Estimates from a network trained on simulations for known or invented materials (not first-principles results)

[ML-r2SCAN+rVV10] amorphous Ge30Sb37Te21Se12 (remark: a learned potential made the glass): E_form = 0.06 eV atom⁻¹